Estimates for ideal, clean interfaces

formula & theory & remark & work of separation [J/m²] \\
\hline
iron diphosphide (001) [Pnnm]/lithium cobalt oxide (0001) [R-3m] interface & surrogate r2SCAN+rVV10 & - & 1.3 \\
Cu3Au(110) [Pm-3m]/tungsten diboride (0001) [P6_3/mmc] interface & surrogate r2SCAN+rVV10 & - & 4 \\
CsCuO(110) [Cmcm]/Ba5Ta4O15(0001) [P-3m1] interface & surrogate r2SCAN+rVV10 & - & 0.6 \\
tantalum carbide (100) [Fm-3m]/TaNi2(112) [I4/mmm] interface & surrogate r2SCAN+rVV10 & - & 4.3 \\
TiAl(101) on RuB2(210) (ruthenium diboride structure) & surrogate r2SCAN+rVV10 & this method has passed no lab check, and failed one on pairs that react & 3.9 \\
chromium monoboride (111) [Cmcm]/indium(110) [I4/mmm] interface & surrogate r2SCAN+rVV10 & - & 2 \\
cobalt monosilicide (100) [P2_13]/lead tetrafluoride (001) [I4/mmm] interface & surrogate r2SCAN+rVV10 & this method failed a lab check: work of separation & 2.3 \\
P63/mmc MoS2(0001) on R-3 NiTiO3(0001) & surrogate r2SCAN+rVV10 & - & 0.6 \\
CuAu3(110) [Pm-3m]/silicon diselenide (010) [Ibam] interface & surrogate r2SCAN+rVV10 & this method failed a lab check: work of separation & 0.6 \\
R-3m Ba2NF(10-14) on Fm-3m Mg2Si(111) & surrogate r2SCAN+rVV10 & - & 1 \\
niobium-germanium(111) [Pm-3n]/hafnium(0001) [P6_3/mmc] interface & surrogate r2SCAN+rVV10 & - & 3.7 \\
VIr3(100) [Pm-3m]/BaNb7O9(001) [P4/mmm] interface & surrogate r2SCAN+rVV10 & - & 2.1 \\
rhodium(110) [Fm-3m]/KErS2(0001) [R-3m] interface & surrogate r2SCAN+rVV10 & this method failed a lab check: work of separation & 0.7 \\
LaCu2(10-11) [P6/mmm]/copper(110) [Fm-3m] interface & surrogate r2SCAN+rVV10 & - & 2.6 \\
tantalum carbide (100) [Fm-3m]/LiPd(10-10) [P-6m2] interface & surrogate r2SCAN+rVV10 & - & 2.4 \\
indium monotelluride (111) [Fm-3m]/KAs(010) [P2_12_12_1] interface & surrogate r2SCAN+rVV10 & this method failed a lab check: work of separation & 0.4 \\
C2/m TaAs2(10-1) on P42/mnm TiO2(110) & surrogate r2SCAN+rVV10 & this method failed a lab check: work of separation & 0.4 \\
YZn(100) [Pm-3m]/magnesium pyrovanadate (010) [P-1] interface & surrogate r2SCAN+rVV10 & this method failed a lab check: work of separation & 2.7 \\
I4/mcm Hf2Si(001) on P4/nmm SrHBr(001) & surrogate r2SCAN+rVV10 & this method failed a lab check: work of separation & 0.6 \\
yttrium fluoride (010) [Pnma]/boron nitride (0001) [P6_3/mmc] interface & surrogate r2SCAN+rVV10 & - & 0.3 \\
copper(111) [Fm-3m]/ThRh3(111) [Pm-3m] interface & surrogate r2SCAN+rVV10 & - & 3.3 \\
NbRu(110) [P4/mmm]/Sb2Te(0001) [P-3m1] interface & surrogate r2SCAN+rVV10 & - & 2.1 \\
barium bromide (100) [Pnma]/rubidium iodide (100) [Fm-3m] interface & surrogate r2SCAN+rVV10 & - & 0.3 \\
AlInAs2(112) [P-4m2] [zincblende (110)]/magnesium orthogermanate (110) [Fd-3m] interface & surrogate r2SCAN+rVV10 & - & 1.9 \\
LaRh2(110) [Fd-3m]/tantalum disilicide (10-10) [P6_422] interface & surrogate r2SCAN+rVV10 & - & 4.3 \\
zirconium monosilicide (010) [Cmcm]/copper(110) [Fm-3m] interface & surrogate r2SCAN+rVV10 & - & 2.8 \\
strontium(001) deposited on hafnium carbide (001) (rock salt type) & surrogate r2SCAN+rVV10 & this method has passed no lab check, and failed one on pairs that react & 1.2 \\
LaNi2(100) [Fd-3m]/yttrium monoselenide (100) [Fm-3m] interface & surrogate r2SCAN+rVV10 & - & 1.5 \\
Sr2PdO3(001) [Immm]/magnesium iodide (01-11) [P-3m1] interface & surrogate r2SCAN+rVV10 & - & 0.6 \\
Fm-3m NbC(100) on P42/m PdS(101) & surrogate r2SCAN+rVV10 & this method failed a lab check: work of separation & 1.3 \\
LaZn5(10-10) [P6/mmm]/titanium(10-10) [P6_3/mmc] interface & surrogate r2SCAN+rVV10 & - & 3.3 \\
Nb5N6(0001) [P6_3/mcm]/thorium monotelluride (111) [Pm-3m] interface & surrogate r2SCAN+rVV10 & - & 3.7 \\